Surrogate-model predictions

crystal, symmetry, case, method, result
zinc-blende GaP, -, Ba_Ga-Na_i complex, surrogate HSE06, charge-conserving binding energy for Ba_Ga(-1) + Na_i(+1) → Ba_Ga–Na_i(0) 0.61 eV
o-HfO2, Pca21, Be_Hf-Mg_Hf pair, ML-estimated HSE06, binding energy (positive if they attract) (Be_Hf(-2) + Mg_Hf(-2) → Be_Hf–Mg_Hf(-4)) -0.4 eV
wurtzite ZnO, -, complex of an Ag_Zn substitution and Cu on the Zn site, ML-predicted HSE06, "binding energy, neutral complex from neutral partners 0.26 eV"
2H-WSe2, P63/mmc, As on W's site next to Zr on W's site, ML-HSE06, association energy for As_W(-1) + Zr_W(-2) → As_W–Zr_W(-3) -0.7 eV
orthorhombic Si2N2O, -, O atom at an interstitial site beside Te at a N site, ML-estimated HSE06, binding energy for all-neutral constituents 4.48 eV
bixbyite In2O3, -, Al atom occupying an In site next to Fe at an In site, ML-HSE06, "binding energy, neutral complex from neutral partners -0.01 eV"
ZB InP, -, interstitial H atom paired with substitutional Zr on the In site at nearest-neighbour distance, estimated HSE06, pair binding energy for a Fermi level at the valence band's top -0.23 eV
alpha-quartz SiO2, -, Re_Si-Cu_i complex, ML-predicted HSE06, "energy lowering upon pairing, Re_Si(0) + Cu_i(-1) → Re_Si–Cu_i(-1) 1.58 eV"
monoclinic ZrO2, P21/c, "Zn on Zr's site next to interstitial vanadium (V, which isn't a vacancy)", ML-predicted HSE06, pairing energy (> 0 is attractive) for EF = Ev + Eg/2 2.14 eV
corundum (Al2O3), -, Li_i-Na_i pair, ML-estimated HSE06, binding energy in the neutral charge state 2.22 eV
GaSb-I, -, S_Sb-Te_Sb complex, surrogate HSE06, neutral binding energy 0.44 eV
"crystalline InGaZnO4, with Ga and Zn ordered in rows", -, Ti-on-Zn substitution adjacent to substitutional Si on the Zn site, ML-estimated HSE06, binding energy (positive if they attract) (Fermi level at the conduction band's bottom) -0.85 eV
CuAu-type InGaAs2, -, "Cd on Ga's site next to interstitial N, an ordered alloy", ML-predicted HSE06, binding energy (attraction positive) for Cd_Ga(-1) + N_i(+1) → Cd_Ga–N_i(0) 0.52 eV
β-Si3N4, -, nearest-neighbor pair of an O_i interstitial and Y at a Si site, ML-HSE06, binding energy of the complex formed via Y_Si(-1) + O_i(0) → Y_Si–O_i(-1) 1.01 eV
3C-SiC, F-43m, As at a site normally held by Si adjacent to the S-on-C substitution, estimated HSE06, pair binding energy at total charge +1 -0.1 eV
beta-Ga2O3, C2/m, nearest-neighbor pair of a C_i interstitial and a F atom occupying an O site, ML-predicted HSE06, binding energy of the neutral pair 0.35 eV
c-BN, -, N vacancy and the Ge_B substitutional defect side by side, ML-estimated HSE06, binding energy (positive if they attract) (Ge_B(+1) + v_N(-1) → Ge_B–v_N(0)) 5.07 eV
diamond (C), -, Re occupying one C site paired with an extra F atom between lattice sites at nearest-neighbour distance, ML-predicted HSE06, binding energy (positive if they attract) (Re_C(+3) + F_i(-1) → Re_C–F_i(+2)) 3.48 eV
cubic Sc2O3, Ia-3, V_O vacancy paired with a Cl interstitial, ML-estimated HSE06, binding energy for v_O(+2) + Cl_i(0) → v_O–Cl_i(+2) 1.26 eV
"Hf0.5Zr0.5O2 in hafnia's polar orthorhombic form, with Hf and Zr in alternate (001) planes", -, germanium on the zirconium site beside an Al_Hf substitution, surrogate HSE06, neutral binding energy 0.36 eV
wurtzite GaN, P63mc, In_Ga substitutional defect directly beside a single Zr atom replacing Ga, ML-predicted HSE06, binding energy for E_F pinned at the conduction band's bottom 0.02 eV
rutile SnO2, P42/mnm, substitutional nitrogen on the oxygen sublattice beside a lutetium atom occupying a tin site, estimated HSE06, binding energy (positive if they attract) (Lu_Sn(-1) + N_O(0) → Lu_Sn–N_O(-1)) -0.2 eV
anatase TiO2, -, substitutional Ag on the Ti sublattice next to a Nb atom occupying a Ti site, estimated HSE06, binding energy (positive if they attract) (Ag_Ti(-3) + Nb_Ti(+1) → Ag_Ti–Nb_Ti(-2)) 0.35 eV
silicon, -, interstitial Mn next to interstitial O, ML-estimated HSE06, energy released by the reaction Mn_i(+2) + O_i(0) → Mn_i–O_i(+2) 0.62 eV